Estimated by a model fitted to DFT

SiGe, ordered as zinc blende (the real alloy is random), nearest-neighbor pair of Se substituting for Si and P at a Si site / ML-estimated HSE06 / equilibrium binding energy at the conduction band's bottom 0.27 eV
rhombohedral LaAlO3, Se_O substitutional defect and N on the O sublattice on neighbouring sites / ML-estimated HSE06 / complex binding energy for total charge +7 -0.48 eV
bixbyite Y2O3, nearest-neighbour configuration of a single C interstitial and the La-on-Y substitution / ML-HSE06 (remark: shallow levels aren't counted) / transition level above valence band (+2/+1) 2.59 eV
monoclinic HfO2, nearest-neighbor pair of substitutional W on the Hf sublattice and Ta on the Hf site / estimated HSE06 (remark: shallow levels aren't counted) / transition level above valence band (0/-1) 4.85 eV
GeO2 (P3121), diffusing Mn interstitials carrying total charge +3, α-quartz / ML-predicted HSE06 / energy barrier for diffusion (excluding formation) 0.35 eV
baddeleyite (ZrO2), nearest-neighbour configuration of substitutional Sb on the Zr site and Sr on the Zr sublattice / ML-HSE06 / pair binding energy at total charge +2 0.61 eV
bulk 2H-MoS2, Si on Mo's site next to Te on S's site / ML-estimated HSE06 / binding energy (attraction positive) for Si_Mo(0) + Te_S(0) → Si_Mo–Te_S(0) 0.35 eV
theta-Al2O3, As on Al's site next to Ga on Al's site / estimated HSE06 (remark: shallow levels aren't counted) / +1/0 ionization level above the VBM 3.25 eV
c-In2O3, Fe_In substitution next to a S_O substitution / ML-estimated HSE06 (remark: shallow levels aren't counted) / +2/+1 level relative to the VBM 1.49 eV
fluorite-type CoSi2, As substituting Si and migrating via a Si vacancy / estimated r2SCAN / migration barrier 1.97 eV
TiO2 (I41/amd), As migration by the interstitial mechanism, anatase, charge +3 / ML-estimated r2SCAN / activation energy for migration 1.52 eV
diamond cubic Si, substitutional Pd on the Si site in the first coordination shell of Te at a site normally held by Si / ML-estimated HSE06 / binding energy when E_F lies at the conduction band's bottom 1.36 eV